Output of a DFT surrogate (not simulated directly).

When a (001)-oriented surface of HfIr₂S₂ (P1, no. 1) is calculated with ML-DFT-r2SCAN, the work function Φ is 5.04 eV. We ran ML-DFT-r2SCAN on amorphous Zr₀.₇₈Al₀.₂₂O₁.₈₉ (remark: a learned potential made the glass) and found that its static dielectric constant ε_0 is 20.8. When a (010)-oriented surface of Ba₄PNF₂ (Pmmm, no. 47) is calculated with ML-DFT-r2SCAN, the γ_surf is 0.38 J/m². When a Nb₃Ru electrode on a-Al₂O₃, with 2 interfacial O atoms per nm² is calculated with ML-DFT-r2SCAN (remark: a learned potential made the glass), the work of separation with slabs frozen at the interface geometry is 2.61 J/m².